According to ML-r2SCAN, the Y-Ir-Ga compound YIrGa3 in Pnma, #62 has a SOC-corrected formation energy of -0.73 eV atom⁻¹.

According to ML-r2SCAN, the Sr-La-Al compound Sr2LaAl9 in Fmm2, #42 has an imaginary part of the interband dielectric function at 0.75 eV of 55.